Predictions of a model fitted to DFT for materials that may not exist:

When Al$_{0.6}$Pr$_{0.4}$O$_{1.5}$ on top of Si is calculated with ML-r2SCAN with hybrid band edges (remark: a learned potential made the glass; this method failed a lab check; 4f levels left out), the conduction band offset (Al$_{0.6}$Pr$_{0.4}$O$_{1.5}$ relative to Si) is 1.81 eV. We ran ML-r2SCAN with hybrid band edges on BO$_{1.09}$N$_{0.27}$ on top of monolayer WSe$_{2}$ (remark: a learned potential made the glass; this method failed a lab check) and found that its conduction band offset (B$_{1}$O$_{1.09}$N$_{0.27}$ relative to WSe$_{2}$) is 2.58 eV. When amorphous Ti0.7Hf0.3O1.71N0.19 on AlGaAs2 is calculated with ML-r2SCAN with hybrid band edges (remark: a learned potential made the glass; this method failed a lab check), the conduction band offset (Ti$_{0.7}$Hf$_{0.3}$O$_{1.71}$N$_{0.19}$ relative to AlGaAs$_{2}$) is -0.02 eV. We ran ML-r2SCAN with hybrid band edges on amorphous Be0.8Al0.2O0.76N0.76 on GaN (remark: a learned potential made the glass; this method failed a lab check) and found that its conduction band offset (Be$_{0.8}$Al$_{0.2}$O$_{0.76}$N$_{0.76}$ relative to GaN) is 2.18 eV. We ran ML-r2SCAN with hybrid band edges on amorphous Hf0.9Si0.1O2 on SiGe (remark: a learned potential made the glass; this method failed a lab check) and found that its conduction band offset (Hf$_{0.9}$Si$_{0.1}$O$_{2}$ relative to SiGe) is 2.14 eV. When amorphous Hf0.9Al0.1O1.95 on 4H-SiC is calculated with ML-r2SCAN with hybrid band edges (remark: a learned potential made the glass; this method failed a lab check), the conduction band offset (Hf$_{0.9}$Al$_{0.1}$O$_{1.95}$ relative to 4H-SiC) is 0.94 eV. We ran ML-r2SCAN with hybrid band edges on Zn$_{0.6}$Sn$_{0.4}$O$_{1.02}$N$_{0.25}$ on top of GaN (remark: a learned potential made the glass; this method failed a lab check) and found that its conduction band offset (Zn$_{0.6}$Sn$_{0.4}$O$_{1.02}$N$_{0.25}$ relative to GaN) is -1.03 eV. We ran ML-r2SCAN with hybrid band edges on amorphous Lu2Ti2O7 on GaN (remark: a learned potential made the glass; this method failed a lab check) and found that its conduction band offset (Lu$_{2}$Ti$_{2}$O$_{7}$ relative to GaN) is 1.02 eV. We ran ML-r2SCAN with hybrid band edges on amorphous Mg0.8Nb0.2O1.11N0.12 on GaN (remark: a learned potential made the glass; this method failed a lab check) and found that its conduction band offset (Mg$_{0.8}$Nb$_{0.2}$O$_{1.11}$N$_{0.12}$ relative to GaN) is 1.02 eV. We ran ML-r2SCAN with hybrid band edges on Ba$_{2}$La$_{2}$O$_{5}$ on top of monolayer MoS$_{2}$ (remark: a learned potential made the glass; this method failed a lab check) and found that its conduction band offset (Ba$_{2}$La$_{2}$O$_{5}$ relative to MoS$_{2}$) is 3.25 eV. When AlPO$_{4}$ on top of Ge is calculated with ML-r2SCAN with hybrid band edges (remark: a learned potential made the glass; this method failed a lab check), the conduction band offset (AlPO$_{4}$ relative to Ge) is 4.37 eV. When B$_{0.6}$P$_{0.4}$O$_{1.9}$ on top of 4H-SiC is calculated with ML-r2SCAN with hybrid band edges (remark: a learned potential made the glass; this method failed a lab check), the conduction band offset (B$_{0.6}$P$_{0.4}$O$_{1.9}$ relative to 4H-SiC) is 4.42 eV. We ran ML-r2SCAN with hybrid band edges on amorphous Ge0.9Sc0.1O1.95 on 4H-SiC (remark: a learned potential made the glass; this method failed a lab check) and found that its conduction band offset (Ge$_{0.9}$Sc$_{0.1}$O$_{1.95}$ relative to 4H-SiC) is 0.09 eV. We ran ML-r2SCAN with hybrid band edges on amorphous P0.8Y0.2O2.3 on GaN (remark: a learned potential made the glass; this method failed a lab check) and found that its conduction band offset (P$_{0.8}$Y$_{0.2}$O$_{2.3}$ relative to GaN) is 4.59 eV. When Er$_{0.5}$Ti$_{0.5}$O$_{1.27}$N$_{0.32}$ on top of 4H-SiC is calculated with ML-r2SCAN with hybrid band edges (remark: a learned potential made the glass; this method failed a lab check; 4f levels left out), the conduction band offset (Er$_{0.5}$Ti$_{0.5}$O$_{1.27}$N$_{0.32}$ relative to 4H-SiC) is -0.50 eV. We ran ML-r2SCAN with hybrid band edges on Ga$_{0.9}$Ge$_{0.1}$O$_{1.45}$ on top of 4H-SiC (remark: a learned potential made the glass; this method failed a lab check) and found that its conduction band offset (Ga$_{0.9}$Ge$_{0.1}$O$_{1.45}$ relative to 4H-SiC) is -0.98 eV. When Al$_{0.9}$Sc$_{0.1}$O$_{2.06}$N$_{0.23}$ on top of GaN is calculated with ML-r2SCAN with hybrid band edges (remark: a learned potential made the glass; this method failed a lab check), the conduction band offset (Al$_{0.9}$Sc$_{0.1}$O$_{2.06}$N$_{0.23}$ relative to GaN) is 2.60 eV. We ran ML-r2SCAN with hybrid band edges on amorphous Ta0.6Ge0.4O1.67N0.42 on GaN (remark: a learned potential made the glass; this method failed a lab check) and found that its conduction band offset (Ta$_{0.6}$Ge$_{0.4}$O$_{1.67}$N$_{0.42}$ relative to GaN) is 1.07 eV. When Sc$_{0.6}$Zn$_{0.4}$O$_{0.79}$N$_{0.34}$ on top of Si is calculated with ML-r2SCAN with hybrid band edges (remark: a learned potential made the glass; this method failed a lab check), the conduction band offset (Sc$_{0.6}$Zn$_{0.4}$O$_{0.79}$N$_{0.34}$ relative to Si) is 0.77 eV. When Ta$_{0.6}$Dy$_{0.4}$O$_{2.1}$ on top of monolayer WS$_{2}$ is calculated with ML-r2SCAN with hybrid band edges (remark: a learned potential made the glass; this method failed a lab check; 4f levels left out), the conduction band offset (Ta$_{0.6}$Dy$_{0.4}$O$_{2.1}$ relative to WS$_{2}$) is 1.50 eV. We ran ML-r2SCAN with hybrid band edges on Be$_{0.8}$Si$_{0.2}$O$_{1.2}$ on top of InGaAs$_{2}$ (remark: a learned potential made the glass; this method failed a lab check) and found that its conduction band offset (Be$_{0.8}$Si$_{0.2}$O$_{1.2}$ relative to InGaAs$_{2}$) is 4.19 eV. When Ca$_{0.7}$Si$_{0.3}$S$_{0.95}$N$_{0.24}$ on top of GaN is calculated with ML-r2SCAN with hybrid band edges (remark: a learned potential made the glass; this method failed a lab check), the conduction band offset (Ca$_{0.7}$Si$_{0.3}$S$_{0.95}$N$_{0.24}$ relative to GaN) is 1.64 eV. When Co$_{2}$O$_{3}$ on top of Si is calculated with ML-r2SCAN with hybrid band edges (remark: a learned potential made the glass; this method failed a lab check), the conduction band offset (Co$_{2}$O$_{3}$ relative to Si) is 0.52 eV. When Ga$_{0.9}$Sr$_{0.1}$S$_{1.45}$ on top of Si is calculated with ML-r2SCAN with hybrid band edges (remark: a learned potential made the glass; this method failed a lab check), the conduction band offset (Ga$_{0.9}$Sr$_{0.1}$S$_{1.45}$ relative to Si) is 1.12 eV.